Properties predicted by machine learning for materials that may not exist (not calculations)

ML-r2SCAN+rVV10 predicts that Ti2N(110) (anti-rutile type) with a CuAu(101) overlayer (remark: this method failed a lab check) has an ideal work of separation (W_sep) of 3.18 J/m2.
an ML model of a dielectric-dependent hybrid+SOC gives β-AlGaO3/β-Al0.75In0.5Ga0.75O3 on β-Ga2O3(010) (remark: this method failed a lab check) a conduction band offset E_c(β-Al0.75In0.5Ga0.75O3) − E_c(β-AlGaO3) of -1.14 eV.